ML-HSE06 hybrid DFT gives amorphous S54Ta46 oxynitride with 8% N (remark: a learned potential made the glass) an estimated energy gap including band tails of 3.98 eV.